Surrogate-model predictions

Compound  Theory  Remark  Interfacial work of separation [J m⁻²]
cubic La(111) deposited on orthorhombic Ni3B(010)  surrogate r2SCAN+rVV10  -  4.11
orthorhombic VB(001) deposited on hexagonal NdGa2(10-11)  surrogate r2SCAN+rVV10  -  3.55
B2 TbMg(100) deposited on cubic Co2MnSi(110)  surrogate r2SCAN+rVV10  -  3.12
fcc Al(110) deposited on orthorhombic YSi(010)  surrogate r2SCAN+rVV10  -  2.08
I41/amd Sn(110) on P63/mmc Zn(0001)  surrogate r2SCAN+rVV10  -  1.01
NaTl-type LiGa(111) deposited on anti-ThCr2Si2-type Gd2BiO2(103)  surrogate r2SCAN+rVV10  -  0.89
Fm-3m ScB12(111) on P6/mmm SrPd5(10-10)  surrogate r2SCAN+rVV10  -  3.97
tetragonal PbF4(001) deposited on tetragonal Sr2TiO4(001)  surrogate r2SCAN+rVV10  -  0.88
monoclinic MgWO4(010) deposited on cubic RbCl(110)  surrogate r2SCAN+rVV10  -  0.39
cubic ZrC(100) deposited on tetragonal Sr3Ti2O7(001)  surrogate r2SCAN+rVV10  this method failed a lab check: work of separation  0.82
hexagonal Y5Ge3(10-10) deposited on hexagonal HfB2(10-11)  surrogate r2SCAN+rVV10  -  3.23
hexagonal ScB2(11-20) deposited on tetragonal BaS3(100)  surrogate r2SCAN+rVV10  this method failed a lab check: work of separation  2.56
cubic antiperovskite Ca3PN(110) deposited on orthorhombic Sc2Te3(001)  surrogate r2SCAN+rVV10  -  1.25
C15 NdMg2(111) deposited on orthorhombic PtSi(100)  surrogate r2SCAN+rVV10  -  3.21
cubic ZrRu(111) deposited on hexagonal Co(0001)  surrogate r2SCAN+rVV10  -  4.01
cubic VH2(111) deposited on cubic AlP(111)B  surrogate r2SCAN+rVV10  this method failed a lab check: work of separation  0.93